Neural-network predictions for possibly hypothetical materials (not calculations):

BeSnSb₂ (No. 122) | ML-r²SCAN and r²SCAN+rVV10 | highest polar longitudinal frequency 479 cm-1
CaTiVS₅ (No. 15) | ML-r²SCAN+U and HSE06 | highest polar longitudinal frequency 436 cm-1
CaCd₂S₃ (No. 36) | ML-r²SCAN+rVV10 and r²SCAN | highest polar longitudinal frequency 336 cm-1
YI₃ (yttrium(III) iodide) (No. 63) | ML-r²SCAN+rVV10 and r²SCAN | highest polar longitudinal frequency 198 cm-1
Na2GdCl5 (Pnma) | ML-r²SCAN and r²SCAN+rVV10 | highest polar longitudinal frequency 282 cm-1
Na₂Pb₂O₃ (No. 199) | ML-r²SCAN | highest polar longitudinal frequency 588 cm-1
NaTmO₂ (No. 63) | ML-r²SCAN | highest polar longitudinal frequency 615 cm-1
La₄FeAl₃O₁₂ (No. 166) | ML-r²SCAN+U and HSE06 | highest polar longitudinal frequency 763 cm-1
Li₄Mg₈Fe₄Se₃SO₁₂ (No. 1) | ML-r²SCAN and PBEsol+U | highest polar longitudinal frequency 709 cm-1
VH₄BSbO₄Br (No. 9) | ML-r²SCAN+rVV10 and r²SCAN | highest polar longitudinal frequency 3295 cm-1
Mg15Te8Se3S4 (P1) | ML-r²SCAN and r²SCAN+rVV10 | highest polar longitudinal frequency 385 cm-1
SrCdS₂ (No. 156) | ML-r²SCAN | highest polar longitudinal frequency 310 cm-1
CaPb(PO₄)₂ (No. 15) | ML-r²SCAN | highest polar longitudinal frequency 1184 cm-1
ZnCoSnO₄ (No. 91) | ML-r²SCAN+U and HSE06 | highest polar longitudinal frequency 670 cm-1
Li₂In₂TeO₃ (No. 5) | ML-r²SCAN | highest polar longitudinal frequency 643 cm-1
MgB₂S₄ (No. 9) | ML-r²SCAN | highest polar longitudinal frequency 790 cm-1
AlGaPtSe₄ (No. 1) | ML-r²SCAN and PBEsol+U | highest polar longitudinal frequency 387 cm-1
Lu₂CoP₂SO₁₂ (No. 2) | ML-r²SCAN+U and HSE06 | highest polar longitudinal frequency 1306 cm-1
BaMnO(ClO₃) (No. 62) | ML-r²SCAN+U and HSE06 | highest polar longitudinal frequency 1049 cm-1
HgAlAsSe (No. 160) | ML-r²SCAN+rVV10 and r²SCAN | highest polar longitudinal frequency 391 cm-1
perovskite YRuO₃ | ML-PBEsol+U | highest polar longitudinal frequency 654 cm-1
CePS₂O₂F (No. 36) | ML-r²SCAN | highest polar longitudinal frequency 1091 cm-1
La2AgCuO2Te2 (P-4m2) | ML-r²SCAN | highest polar longitudinal frequency 488 cm-1
Mg₂YO₂(BO₃) (No. 55) | ML-r²SCAN | highest polar longitudinal frequency 1378 cm-1
ZnInAlTeS₃ (No. 1) | ML-r²SCAN+rVV10 and r²SCAN | highest polar longitudinal frequency 454 cm-1
CaBi₂PdO₆ (No. 146) | ML-r²SCAN | highest polar longitudinal frequency 623 cm-1
Na₄ScIn₃S₈ (No. 166) | ML-r²SCAN | highest polar longitudinal frequency 335 cm-1
RbCd₂Br₅ (No. 140) | ML-r²SCAN and r²SCAN+rVV10 | highest polar longitudinal frequency 196 cm-1
ordered Cd₀.₈Mg₀.₂Se (No. 82) | ML-r²SCAN and r²SCAN+rVV10 | highest polar longitudinal frequency 294 cm-1
CsLiCdBi₄P₆Se₂₀ (No. 2) | ML-r²SCAN and r²SCAN+rVV10 | highest polar longitudinal frequency 487 cm-1
Ca₂Te₃O₈ (No. 15) | ML-r²SCAN | highest polar longitudinal frequency 788 cm-1
Ca₄TiAs₄ (No. 218) | ML-r²SCAN | highest polar longitudinal frequency 325 cm-1